Machine-learning estimates, not calculations

When a complex of B incorporated on the C sublattice and Ag incorporated on the C sublattice in beta-silicon carbide is calculated with surrogate HSE06 (remark: shallow levels aren't counted), the transition level above valence band (+2/+1) is 0.25 eV. We ran estimated HSE06 on K on Hf's site next to S on O's site in HfO2 (space group Pca21) (remark: shallow levels aren't counted) and found that its transition level above valence band (+1/-1) is 2.39 eV.